Rough figures, taken from calculations and perturbed at random

When B substituting for Al and S substituting for N side by side in wurtzite AlN is calculated with approximate HSE06, the binding energy (positive if they attract) (B_Al(0) + S_N(0) + e⁻ → B_Al–S_N(-1)) is 1.63 eV.
We ran approximate HSE06 on the 1NN complex of the N-on-O substitution with Ti at a site normally held by Zr in monoclinic ZrO2 and found that its binding energy (attraction positive) for N_O(-1) + Ti_Zr(-1) → N_O–Ti_Zr(-2) is -0.14 eV.
When the Al_Ga-F_i pair in crystalline InGaZnO4, with Ga and Zn ordered in rows is calculated with approximate HSE06 (remark: Al_Ga–F_i can rearrange into a lower defect; F_i can rearrange into a lower defect), the binding energy at E_F = the valence band's top is 0.23 eV.
We ran approximate HSE06 on the C monovacancy next to a single N atom replacing C in C in Fd-3m and found that its fixed-charge binding energy for N_C(+1) + v_C(0) → N_C–v_C(+1) is 1.7 eV.
We ran approximate HSE06 on the nearest-neighbour pair of Cd at a site normally held by Ga and the Cd_Ga substitutional defect in zinc-blende GaP and found that its binding energy with the Fermi level at the conduction band's bottom is -0.45 eV.
We ran approximate HSE06 on Zn on Al's site next to interstitial Cu in alpha-Al2O3 in R-3c (remark: Zn_Al–Cu_i can rearrange into a lower defect) and found that its binding energy (positive if they attract) (between neutral defects) is 7.32 eV.
We ran approximate HSE06 on the 1NN complex of Sr substituting for Hf with interstitial H in HfO2 in Pca21 and found that its binding energy (positive if they attract) (Fermi level at the conduction band's bottom) is 0.5 eV.
We ran approximate HSE06 on a complex of one Zn atom in place of a host Ga atom and the N monovacancy at nearest-neighbour separation in hexagonal GaN and found that its stabilization energy of the pair in Zn_Ga(-1) + v_N(+1) → Zn_Ga–v_N(0) is 1.43 eV.